Formula & Symmetry & System & Theory & Remark & Result \\
\hline
Rb2CuHCl6 & I4/mmm & - & ML-r²SCAN+rVV10 & - & electron effective mass 0.95 m₀ \\
scheelite VErO$_{4}$ & - & As in an interstitial position (As$_\text{i}$) & an ML model of the study of a defect (r²SCAN, against HSE06's band edges) & further charges may be stable & E$_{f}$(defect) at E$_{F}$ = (E$_{V}$ + E$_{C}$)/2 for the most favorable chemical potentials 3.10 eV \\
Sr–La–O–N glass (31.8 at.% Sr, 19.5 at.% La, 24.4 at.% O and 24.4 at.% N) & - & - & ML-DFT-r2SCAN & a learned potential made the glass & dielectric constant κ (static) 20.2 \\
Cu$_{5}$CoAlPO$_{8}$ & P2/c & - & ML-r²SCAN+U & - & electron effective mass 1.56 m₀ \\
P63/mcm Hf5Si3(0001) on Fm-3m NaF(100), fit 2 & - & - & ML-r²SCAN+rVV10 & this method failed a lab check & work of separation 0.77 J m-2 \\
Pt & Fm-3m & dilute Ge solute & ML-DFT-r2SCAN & - & E$_{sol}$ relative to the pure solute element -0.72 eV \\
Ni$_{2}$B/CdTe(110) stack & - & - & ML-DFT-r2SCAN & - & γ$_{int}$ 1.42 J m-2 \\
orthorhombic HfGeTe$_{4}$(010) on top of orthorhombic Y$_{3}$TaO$_{7}$(100) & - & - & ML-r²SCAN+rVV10 with HSE06 band edges & - & VBM of HfGeTe$_{4}$ relative to Y$_{3}$TaO$_{7}$ 2.29 eV \\
ScGeP2O9 & Cc & - & ML-r²SCAN+rVV10 & - & ΔE$_{f}$ -2.43 eV per atom \\
sulvanite-type Cu$_{3}$TaTe$_{4}$(110) with a cubic CoSi$_{2}$(110) overlayer & - & - & ML-r²SCAN+rVV10 & this method failed a lab check & work of separation 1.12 J m-2 \\
Al$_{3}$Pd$_{2}$CoSc$_{3}$ & P$\bar{3}$1m & - & ML-DFT-r2SCAN & - & bulk modulus K 113 GPa \\
Ta$_{2}$Te$_{2}$O$_{11}$ & C2/m & - & ML-DFT-r2SCAN & without LO-TO splitting & highest phonon wavenumber at q = 0 (without LO–TO splitting) 941 cm^-1 \\